Predictions of a model fitted to DFT for known or invented materials (not calculations).

formula & space group & theory & remark & result \\
\hline
Al(001)/Mo-terminated MoC(0001) (tungsten carbide type) interface & - & ML-r2SCAN+rVV10 & this method failed a lab check & interfacial cleavage energy 4.03 J/m^2 \\
Ca$_4$Se$_3$SO$_{13}$ & Pmmn & ML-r²SCAN & - & effective mass of holes 6.1 m_0 \\
Cu$_2$Sb contact on 6H-SiC(0001) & - & ML-r2SCAN with HSE06 band edges & this method failed a lab check & barrier height Φ$_{Bn}$ 1.04 eV \\
AgSi & Cmcm & ML-PBEsol & - & rigidity modulus 26.5 GPa \\
Dy2GeS & R-3m & ML-HSE06 & 4f levels left out & predicted E$_g$ 0.00 eV \\
FeCo$_4$Ga$_3$ & R$\bar{3}$m & ML-r²SCAN & - & ΔE$_f$ -0.20 eV atom⁻¹ \\
Sc$_2$PbSb & R$\bar{3}$m & ML-r²SCAN & - & predicted E$_g$ 0.00 eV \\
RuAl(110)/SiO$_2$(0001) (quartz structure) interface & - & ML-r2SCAN+rVV10 & this method failed a lab check & interfacial cleavage energy 0.31 J/m^2 \\
film of Sr$_2$ZnN$_2$(001) on Ba$_2$MgWO$_6$(110) & - & ML-r2SCAN+rVV10 with HSE06 band edges & - & valence band offset E$_v$(Sr$_2$ZnN$_2$) − E$_v$(Ba$_2$MgWO$_6$) 3.52 eV \\
Zn$_2$SnSb$_2$ & I4cm & ML-r²SCAN & - & bulk resistivity at room temperature 52 micro-ohm cm \\
β-Al$_{1.5}$In$_{0.25}$Ga$_{0.25}$O$_3$/β-Al$_{0.25}$In$_{0.25}$Ga$_{1.5}$O$_3$ interface, strained to β-Ga$_2$O$_3$ (010) & - & an ML model of a dielectric-dependent hybrid+SOC & this method failed a lab check & conduction band offset E$_c$(β-Al$_{0.25}$In$_{0.25}$Ga$_{1.5}$O$_3$) − E$_c$(β-Al$_{1.5}$In$_{0.25}$Ga$_{0.25}$O$_3$) -0.97 eV \\
SrIn2SnO6 & R3 & ML-r²SCAN & - & static dielectric constant ε$_0$ 11.9 \\
amorphous B$_{13}$Si$_5$Se$_{58}$S$_{24}$ & - & ML-r2SCAN+rVV10 & a learned potential made the glass & volumetric mass density 3.30 g/cm^3 \\
Ca$_4$InSnP$_2$ & Amm2 & ML-r2SCAN+rVV10 & - & unscreened plasma frequency 2.67 eV \\
PdGa contact on diamond(001) & - & ML-r²SCAN & - & interfacial energy γ 4.51 J/m^2 \\
I4/mmm CaO2(001) on Fm-3m TaN(100) & - & ML-r2SCAN+rVV10 & this method failed a lab check & work of separation (WoS) 5.01 J/m^2 \\